These calculated values have been blurred a little, so none is exact

approximate HSE06 hybrid DFT run on alpha-quartz SiO₂ (P3₂21), complex of a tin atom occupying a silicon lattice site and a sulfur atom occupying an oxygen lattice site (SnSi–SO) finished: (0/+) level relative to the valence band maximum = 1.78 eV
approximate HSE06 hybrid DFT run on 4H-SiC (P63mc), O on C's site next to S on C's site finished: (+/2+) level relative to the valence band maximum = 2.22 eV
approximate HSE06 hybrid DFT run on ZrHfO₄ (Pc), complex of a tungsten atom occupying a hafnium lattice site and a magnesium atom occupying a hafnium lattice site (WHf–MgHf), ordered alloy finished: (0/+) level relative to the valence band maximum = 0.38 eV
approximate HSE06 hybrid DFT run on diamond cubic Si, complex of a substitutional sulfur dopant and a substitutional gold dopant (SSi–AuSi) finished: (-/0) level relative to the valence band maximum = 0.69 eV
approximate HSE06 hybrid DFT run on monoclinic ZrO₂, complex of a silicon atom occupying a zirconium lattice site and a niobium atom occupying a zirconium lattice site (SiZr–NbZr) finished: (+/2+) level relative to the valence band maximum = 0.59 eV
approximate HSE06 hybrid DFT run on sapphire (Al₂O₃), complex of copper at an interstitial site and a lanthanum atom occupying an aluminum lattice site (Cuᵢ–La_{Al}) (remark: La_Al–Cu_i(+4) may not be converged) finished: (3+/4+) level relative to the valence band maximum = 0.68 eV
approximate HSE06 hybrid DFT run on ferroelectric orthorhombic HfO₂, complex of an oxygen vacancy defect and a nitrogen atom occupying an oxygen lattice site (VO–NO) (remark: the host may rearrange around N_O–v_O(+7); N_O–v_O(+7) may not be converged; N_O–v_O(+6) may not be converged; a level of N_O–v_O may be missing) finished: (6+/7+) level relative to the valence band maximum = 0.2 eV
approximate HSE06 hybrid DFT run on hafnon (HfSiO₄), complex of an oxygen vacancy defect and a boron atom occupying a silicon lattice site (VO–BSi) (remark: B_Si–v_O(-4) has rearranged away from the named sites; some electrons of B_Si–v_O(-4) may be the host's own; B_Si–v_O(-4) may not be converged) finished: (4-/-) level relative to the valence band maximum = 6.66 eV
approximate HSE06 hybrid DFT run on wurtzite AlN (P63mc), C on N's site next to Ti on Al's site finished: (0/+) level relative to the valence band maximum = 0.75 eV
approximate HSE06 hybrid DFT run on 2H-MoS₂, carbon atom occupying a sulfur lattice site (CS) finished: (-/0) level relative to the valence band maximum = 0.54 eV
approximate HSE06 hybrid DFT run on beta-Ga2O3 (C2/m), Be on Ga's site next to S on O's site finished: (+/3+) level relative to the valence band maximum = 1.81 eV
approximate HSE06 hybrid DFT run on cubic Y2O3 (Ia-3), F on O's site next to interstitial O (remark: the host may rearrange around F_O–O_i(+2); the host may rearrange around F_O–O_i(+1)) finished: (+/2+) level relative to the valence band maximum = 1.07 eV
approximate HSE06 hybrid DFT run on zinc-blende SiGe, complex of a silicon vacancy defect and an antimony atom occupying a silicon lattice site (VSi–SbSi), ordered alloy (remark: Sb_Si–v_Si(+1) can rearrange into a lower defect; Sb_Si–v_Si(0) can rearrange into a lower defect; Sb_Si–v_Si can rearrange into a lower defect) finished: (0/+) level relative to the valence band maximum = 0.31 eV